Estimated by a model fitted to DFT

Crystal  Method  Remark  Work of separation [J/m²]
P6/mmm VB2(10-11) on P63/mmc MoS2(0001)  ML-estimated r²SCAN+rVV10  this method failed a lab check: work of separation  0.54
cubic Ir(100) on tetragonal Ti₅Te₄(110)  ML-estimated r²SCAN+rVV10  -  2.84